Machine-learning estimates, not calculations

{"formula": "Si-I", "case": "complex of Pd occupying one Si site and an extra O atom between lattice sites at nearest-neighbour separation", "xc": "estimated HSE06", "binding energy in the neutral charge state [eV]": 0.57}
{"formula": "4H-SiC", "case": "substitutional Au on the C site and one Ti atom in place of a host Si atom on neighbouring sites", "xc": "ML-predicted HSE06", "binding energy (positive if they attract) (Au_C(-1) + Ti_Si(0) → Au_C–Ti_Si(-1)) [eV]": 1.21}